Estimates, from a fitted model

Columns: ML-estimated average atomic volume [Å³]; ML-estimated enthalpy of formation [eV atom⁻¹]; ML-estimated thermal conductivity λ [W m⁻¹ K⁻¹]
RbGaO2 = 16.41, -2.1, 4.24
Rb2Lu3Ni3AgSe9 = 24.1, -1.2, 0.89
Yb2ZnSb2 = 26.9, -0.9, 1.08
Fe0.8H0.2 = 9.90, 0.04, 29.4
Na2AgBO3 = 12.85, -1.8, 1.65
Tb2.88Y0.12Co29Si4B10 = 10.73, -0.40, 8.3
ZrSb2Se7 = 26.6, -0.59, 1.02
La3Ge7 = 22.9, -0.67, 11.7
NdMn3H6O15 = 11.68, -1.4, 2.00
YSi3 = 17.66, -0.43, 19.1
ClFeLiO4W = 14.60, -2.0, 2.24
Na4Al3Fe3Pd2O15 = 10.99, -2.0, 3.82
In2Mo2O9 = 15.97, -1.9, 3.33
CuTePbO4 = 15.33, -1.1, 1.40
Ca3Al2Ti3Se12 = 24.2, -1.4, 0.80
Ca2Tb8Si3C8 = 18.10, -0.60, 9.1
Cs2PbO2 = 27.9, -1.4, 0.78
Ba4Tb2Dy2Ge3O16 = 15.27, -3.2, 2.18
Ba2Er = 49.8, 0.03, 5.1
ZrGe5C3 = 15.71, 0.09, 14.9
Cs3H12Hg12Br = 20.6, -0.09, 0.94
SrSH3CO7 = 10.80, -1.8, 1.06
SrLi4CuSn3Se10 = 24.8, -0.9, 0.84
BaHgHo2O5 = 15.18, -3.0, 1.45